Rough figures, taken from calculations and perturbed at random.

Estimated metastable (+/0) donor level above the valence band for a Sr<sub>Hf</sub>-C<sub>O</sub> pair in monoclinic hafnium dioxide (P2<sub>1</sub>/c) (remark: the host may rearrange around C_O–Sr_Hf(+1)) (approximate HSE06): 3.92 eV.
The approximate HSE06 result for the energy change on moving the impurity from the main interface site to the Ge site in the bulk of Si<sub>0.5</sub>Ge<sub>0.5</sub> of a substitutional C impurity (Ge or Si site) at the Si<sub>0.5</sub>Ge<sub>0.5</sub>-on-Si(111) interface (2D concentration of 1.95×10¹⁴ atoms per cm²) (remark: the alloy is an ordered stand-in) is 0.15 eV.
If approximate r²SCAN is used for Na migration by the interstitial mechanism in HfO2 (Pca21, polar orthorhombic, charge +1) (remark: 2 of the search's elastic bands or relaxations gave no result, which could hide a lower path), the resulting migration barrier along [0 0 1] is 2.56 eV.
Approximate r2SCAN+rVV10 with HSE06 band edges | t-ZrO<sub>2</sub>(100) on top of cubic FeSi(110) | conduction band discontinuity ΔE<sub>c</sub> (positive if higher in ZrO<sub>2</sub>) | 1.1 eV
Within approximate r2SCAN (VASP, relaxed, k points: 4), the electron SBH shift for B for Si in plane 3 (site 2, with 4 Si as neighbours) at a contact of amorphous Ni0.50Si0.50 on Si, sample 1 comes to about 0.4 eV.
Checked the approximate HSE06 binding energy E<sub>b</sub> for neutral defects (positive if bound) for Mg on Hf's site next to interstitial F in monoclinic HfO2 (P21/c) (remark: Mg_Hf–F_i(-1) can rearrange into a lower defect; Mg_Hf–F_i can rearrange into a lower defect; the host may rearrange around F_i(0); F_i can rearrange into a lower defect) and got 1.03 eV.
